Properties predicted by machine learning for possibly hypothetical materials.

Q: What does ML-DFT-HSE06 give for C6H16O4SPb [P-1]?
A: The estimated E_gap is 5.54 eV.

Q: What does ML-r²SCAN+rVV10 with HSE06 band edges give for single-layer α-In₂Se₃ (octahedral indium down) supported on titanium(0001) (remark: this method failed a lab check)?
A: The n-SBH is 0.45 eV.

Q: What does ML-DFT-HSE06 give for a (001)-oriented surface of KSiON [P2₁2₁2₁, No. 19] (from the bulk band edges)?
A: The ionization potential is 4.53 eV.

Q: What does ML-DFT-HSE06 give for interstitial In in Cu2Mg28InAlO32 [Cmmm] (remark: further charges may be stable)?
A: The (0/+) level relative to the valence band maximum is 2.54 eV.